crystal, theory, remark, work of interfacial separation [J m-2]
tetragonal BaNb₇O₉(001) covered by cubic AuZn(111), ML-r²SCAN+rVV10, this method failed a lab check, 1.30
hexagonal BaAgP(101̄0) covered by cubic SrF₂(110), ML-r²SCAN+rVV10, this method failed a lab check, 0.45
P-31m BaSb2O6(10-11) on Fm-3m BaO(100), ML-r²SCAN+rVV10, this method failed a lab check, 1.00
hexagonal MoN(101̄0) covered by bcc Nb(110), ML-r²SCAN+rVV10, this method failed a lab check, 4.57
Cmcm CrB(010) on Pca21 HfO2(100), ML-r²SCAN+rVV10, this method failed a lab check, 2.57
"hexagonal MoTe₂(0001) covered by bcc Li(100), lattice match 2", ML-r²SCAN+rVV10, this method failed a lab check, 0.72
P4/nmm LaOBr(001) on R-3 GaCl3(0001), ML-r²SCAN+rVV10, this method failed a lab check, 0.18
monoclinic CuAl(112̄) covered by NaCl-type NdTe(100), ML-r²SCAN+rVV10, this method failed a lab check, 1.46
CsCl-type NdCd(100) covered by B2 PrMg(100), ML-r²SCAN+rVV10, this method failed a lab check, 1.87
L12 ThRh₃(111) covered by cubic SrTiO₃(100), ML-r²SCAN+rVV10, this method failed a lab check, 2.46
β-Mo₂N(001) covered by tetragonal V₈N(100), ML-r²SCAN+rVV10, this method failed a lab check, 5.33
tetragonal BaTiO₃(100) covered by tetragonal Nd₂O₂Te(103), ML-r²SCAN+rVV10, this method failed a lab check, 1.81
Fd-3m PrMg2(111) on P63/mmc Er(0001), ML-r²SCAN+rVV10, this method failed a lab check, 2.07
cubic antiperovskite Ca₃PN(110) covered by anti-Ruddlesden–Popper Ca₄Bi₂O(001), ML-r²SCAN+rVV10, this method failed a lab check, 0.97
SnS(100) [Pbcm] covered by tetragonal Cu₂HgSiTe₄(110), ML-r²SCAN+rVV10, this method failed a lab check, 0.29
cubic VH₂(110) covered by fluorite-type NiSi₂(110), ML-r²SCAN+rVV10, this method failed a lab check, 2.39
Fm-3m Th(111) on Pm-3m BaSnO3(100), ML-r²SCAN+rVV10, this method failed a lab check, 3.54
I-42d ZnSnAs2(110) on P3121 GaAsO4(0001), ML-r²SCAN+rVV10, this method failed a lab check, 0.94
rhombohedral RbLaO₂(0001) covered by trigonal MgBr₂(0001), ML-r²SCAN+rVV10, this method failed a lab check, 0.12
tetragonal CuGaSe₂(101) covered by trigonal SnS₂(0001), ML-r²SCAN+rVV10, this method failed a lab check, 0.22
Fm-3m Pd(110) on P63mc BeO(11-20), ML-r²SCAN+rVV10, this method failed a lab check, 0.96
β′-TaRu(111) covered by CsCl-type YbIn(111), ML-r²SCAN+rVV10, this method failed a lab check, 3.44
Pm-3m MgAg(100) on Pm-3m SrHg(100), ML-r²SCAN+rVV10, this method failed a lab check, 1.76
cubic LaPt₂(111) covered by orthorhombic FeAl₆(111), ML-r²SCAN+rVV10, this method failed a lab check, 3.13
cubic KBr(100) covered by cubic Xe(100), ML-r²SCAN+rVV10, this method failed a lab check, 0.12
Fm-3m PbSe(100) on Fm-3m CrN(100), ML-r²SCAN+rVV10, this method failed a lab check, 0.87
cubic In₂O₃(100) covered by orthorhombic FeSe₂(010), ML-r²SCAN+rVV10, this method failed a lab check, 1.26
trigonal CaI₂(0001) covered by tetragonal NbAs(001), ML-r²SCAN+rVV10, this method failed a lab check, 0.61
YbZn(100) [Pm3̄m] covered by NaCl-type NdTe(100), ML-r²SCAN+rVV10, this method failed a lab check, 1.36
hexagonal CdO(112̄0) covered by CaFe2O4-type SrY₂O₄(100), ML-r²SCAN+rVV10, this method failed a lab check, 1.13
rhombohedral RbErS₂(101̄1) covered by tetragonal CaO₂(001), ML-r²SCAN+rVV10, this method failed a lab check, 0.38
α-CdP₂(100) covered by orthorhombic SrHfO₃(010), ML-r²SCAN+rVV10, this method failed a lab check, 0.90